* Pnma SrRuO3(010)/P4/mmm MnPd(001) interface: ML-r²SCAN+rVV10 (remark: this method failed a lab check) work of separation W_sep 4.12 J/m²
* P-6m2 MoP(0001)/Fm-3m CaO(100) interface: ML-r²SCAN+rVV10 (remark: this method failed a lab check) work of separation W_sep 1.23 J/m²
* Pnma Pd3B(001)/Pnma TiSi(110) interface: ML-r²SCAN+rVV10 (remark: this method failed a lab check) work of separation W_sep 3.36 J/m²
* P4/mmm TaRu(101) on I41md NbAs(101): ML-r²SCAN+rVV10 (remark: this method failed a lab check) work of separation W_sep 3.76 J/m²
* Fm-3m Ir(111)/I-43d Bi4Ge3O12(100) interface: ML-r²SCAN+rVV10 (remark: this method failed a lab check) work of separation W_sep 1.38 J/m²
* Fm-3m Au(100)/R-3m NaLuS2(10-14) interface: ML-r²SCAN+rVV10 (remark: this method failed a lab check) work of separation W_sep 0.99 J/m²
* P63/mmc MoSe2(0001)/I-42d CuAlSe2(103) interface: ML-r²SCAN+rVV10 (remark: this method failed a lab check) work of separation W_sep 0.22 J/m²
* P42/nmc HfO2(100)/Cmcm Ta3N5(001) interface: ML-r²SCAN+rVV10 (remark: this method failed a lab check) work of separation W_sep 2.78 J/m²
* P-6m2 WN(0001)/Pm-3m BaZrO3(100) interface: ML-r²SCAN+rVV10 (remark: this method failed a lab check) work of separation W_sep 2.37 J/m²
* Pmc21 ScAlN2(100) [wurtzite (11-20)]/R-3m CuAlO2(01-12) interface: ML-r²SCAN+rVV10 (remark: this method failed a lab check) work of separation W_sep 1.57 J/m²
* Fm-3m BaS(100)/Fm-3m KBr(100) interface: ML-r²SCAN+rVV10 (remark: this method failed a lab check) work of separation W_sep 0.39 J/m²
* P-31c Ti3O(0001)/P42/mnm NiF2(110) interface: ML-r²SCAN+rVV10 (remark: this method failed a lab check) work of separation W_sep 2.54 J/m²
* Pm-3m FeCo(110)/Pmc21 InGaN2(010) [wurtzite (10-10)] interface: ML-r²SCAN+rVV10 (remark: this method failed a lab check) work of separation W_sep 2.72 J/m²
* C2/c Y2GeO5(110)/R-3m GeSb2Te4(0001) interface: ML-r²SCAN+rVV10 (remark: this method failed a lab check) work of separation W_sep 0.31 J/m²
* Fm-3m Co(111) on R-3m PdCoO2(01-12): ML-r²SCAN+rVV10 (remark: this method failed a lab check) work of separation W_sep 2.78 J/m²
* Im-3m Nb(110) on Cmcm RbCuO2(010), fit 2: ML-r²SCAN+rVV10 (remark: this method failed a lab check) work of separation W_sep 1.55 J/m²
* R-3m GeSb2Te4(0001)/P3221 SiO2(01-11) interface, lattice match 2: ML-r²SCAN+rVV10 (remark: this method failed a lab check) work of separation W_sep 0.42 J/m²
* P6/mmm YB2(10-11)/P-3m1 Tm2O2S(0001) interface: ML-r²SCAN+rVV10 (remark: this method failed a lab check) work of separation W_sep 1.38 J/m²
* Fm-3m Al(110)/I4/mcm Mo5Si3(110) interface: ML-r²SCAN+rVV10 (remark: this method failed a lab check) work of separation W_sep 3.53 J/m²
* P21/m ZrTe3(001)/P63/mmc InSe(0001) interface: ML-r²SCAN+rVV10 (remark: this method failed a lab check) work of separation W_sep 0.26 J/m²
* Cmcm ScSi(010)/Pnma Sr3SiO(100) interface: ML-r²SCAN+rVV10 (remark: this method failed a lab check) work of separation W_sep 0.92 J/m²
* R-3 CaPdF6(01-12)/R-3m KHoS2(0001) interface: ML-r²SCAN+rVV10 (remark: this method failed a lab check) work of separation W_sep 0.70 J/m²
* Pm-3m TiIr3(100)/P-3m1 BaMg2Bi2(0001) interface: ML-r²SCAN+rVV10 (remark: this method failed a lab check) work of separation W_sep 2.55 J/m²
* Pnma Co2Si(101)/P42/mnm SnO2(101) interface: ML-r²SCAN+rVV10 (remark: this method failed a lab check) work of separation W_sep 2.63 J/m²